Estimated by a model fitted to DFT

We ran estimated HSE06 on a F atom at an interstitial site next to interstitial Na in argutite (GeO2) (remark: shallow levels aren't counted) and found that its transition level above valence band (+1/0) is 0.7 eV.

When Ge at a Si site next to Nb substituting for Zr in zircon, ZrSiO4 is calculated with ML-estimated HSE06 (remark: shallow levels aren't counted), the thermodynamic charge transition level (0/-1) from the valence band is 5.54 eV.

When In on Zr's site next to Te on O's site in monoclinic ZrO2 [P21/c] is calculated with ML-estimated HSE06 (remark: shallow levels aren't counted), the thermodynamic +1/-1 level above the valence band is 2.13 eV.

We ran estimated HSE06 on a Ga atom occupying a P site paired with O at a P site in ZB InP (remark: shallow levels aren't counted) and found that its +1/0 charge-state transition energy above the VBM is 0.58 eV.

When the In_Si-Te_O pair in hafnon, HfSiO4 is calculated with estimated HSE06 (remark: shallow levels aren't counted), the transition level above valence band (+5/+4) is 0.43 eV.

When P on Si's site next to interstitial Be in 4H-SiC is calculated with estimated HSE06 (remark: shallow levels aren't counted), the transition level above valence band (+3/+1) is 1.29 eV.

We ran surrogate HSE06 on Ga on Si's site next to Mo on Si's site in orthorhombic Si2N2O (remark: shallow levels aren't counted) and found that its transition level above valence band (+1/0) is 2.14 eV.

When the N interstitial next to the Ga interstitial in wurtzite GaN is calculated with surrogate HSE06 (remark: shallow levels aren't counted), the energy of the +2/0 transition above the valence band top is 2.44 eV.

When Cl on Ge's site next to interstitial Li in germanium is calculated with ML-predicted HSE06 (remark: shallow levels aren't counted), the transition level above valence band (+2/+1) is 0.27 eV.

We ran estimated HSE06 on Zr on the Zn site beside Mo replacing a Zn atom in zinc-blende ZnS [F-43m] (remark: shallow levels aren't counted) and found that its E(+3/+2) − E_VBM is 0.97 eV.

We ran ML-HSE06 on Ga at an Al site next to Sn at an Al site in wurtzite AlN (remark: shallow levels aren't counted) and found that its transition level above valence band (+1/-1) is 4.49 eV.

When Cl at an interstitial site adjacent to Pd substituting for Si in silicon is calculated with ML-HSE06 (remark: shallow levels aren't counted), the location of ε(+1/0) above the valence band edge is 0.58 eV.